In place of calculations or measurements, all entries below give a machine-learned model's estimate of what the named method would yield. Some random noise has been added.

Based on ML-HSE06, the neutral-pair binding energy for the 1NN complex of the Ba_Si substitutional defect with the Co interstitial in SiGe, ordered as zinc blende (the real alloy is random) is estimated at about 2.0 eV.
The total cluster binding energy obtained with ML-HSE06 for a complex of one vacancy and one Ga and two N on adjoining lattice sites in silicon (remark: all defects neutral) is 6.28 eV.
ML-HSE06 puts the pair stabilization energy (energy saved by combining two neutral defects into a neutral complex) for SiGe (F-43m) with N substituting for Ge sitting right next to vanadium substituting for Ge at 0.96 eV.
The binding energy (neutral pair relative to its separate neutral parts, positive if bound) that ML-HSE06 assigns to SiGe (F-43m) with Br on the Si sublattice sitting right next to the O interstitial is about 0.9 eV.
ML-HSE06 | the Na_i defect and Ta on the Ge sublattice on neighbouring sites in SiGe (remark: all defects neutral) | pairwise binding energy | 1.0 eV
We consider a complex of one Nb atom in an interstitial position and the Al_i defect at nearest-neighbour separation in Si, for which the ML-HSE06 defect binding energy (pair and separate parts all uncharged, positive means bound) is about 1.21 eV.
The predicted neutral binding energy (referenced to the two isolated neutral defects, positive if pairing is favoured) for substitutional Se on the Si site directly beside one Ni atom in an interstitial position in SiGe (F-43m), using ML-HSE06, is about 0.6 eV.
The ML-HSE06 prediction for the full dissociation energy (cost of separating the cluster into a vacancy and individual dopants, all neutral) of a cluster of four Ge substituted next to a vacancy in Si (Fd-3m) is about 1.67 eV.
For a monovacancy with three S and one Sb substituted in its first shell in Ge (Fd-3m), ML-HSE06 gives the overall cluster binding energy (all species neutral, positive when more stable than the fully separated parts) as 8.2 eV.
